{"formula": "Be4GeO6", "sg": "C222", "case": "temperature: 300", "xc": "ML-DFT (r2SCAN)", "isotope-pure κ_ph at room temperature, averaged over directions (BTE, r2SCAN) [W/m-K]": 59}
{"formula": "Sc5Zn4(1 0 1)", "sg": "I4/mmm", "xc": "ML-DFT (r2SCAN)", "workfunction [eV]": 3.41}
{"formula": "Rh2Sn/6H-SiC(000-1) Schottky contact", "xc": "ML-DFT (r2SCAN)", "specific interface energy γ_i [J/m^2]": 0.70}
{"formula": "Co2GaSb", "sg": "Pccm", "xc": "ML-DFT (r2SCAN)", "Drude plasma energy ħΩ_p [eV]": 3.58}
{"formula": "Mg2Fe3Ga4", "sg": "Fmmm", "xc": "ML-DFT (r2SCAN)", "Drude plasma energy ħΩ_p [eV]": 4.25}
{"formula": "MgPdBi2", "sg": "I4/mmm", "xc": "ML-DFT (r2SCAN)", "predicted E_gap [eV]": 0.00}
{"formula": "amorphous Al56B23La18Hf3 oxide", "xc": "ML-r²SCAN+rVV10", "remark": "a learned potential made the glass", "mass per unit volume [g/cm3]": 3.94}
{"formula": "Cd3In2Se6", "sg": "P-3m1", "xc": "ML-hybrid DFT (HSE06)", "predicted E_gap [eV]": 0.43}
{"formula": "Nb2Ni2Al", "sg": "Cmmm", "xc": "ML-DFT (r2SCAN)", "compression modulus [GPa]": 184}
{"formula": "C16H12FIO2S", "sg": "P-1", "xc": "ML-r²SCAN+rVV10", "hole effective mass m_h* [mₑ]": 8.3}
{"formula": "Na2Cu3O6", "sg": "C2/m", "case": "neutral sodium vacancy (VNa), Na-rich", "xc": "ML-DFT (r2SCAN)", "ΔE_f [eV]": 4.24}
{"formula": "amorphous Si0.86Ca0.14O1.86", "xc": "ML-r²SCAN+rVV10", "remark": "a learned potential made the glass", "energy of formation [eV atom⁻¹]": -3.02}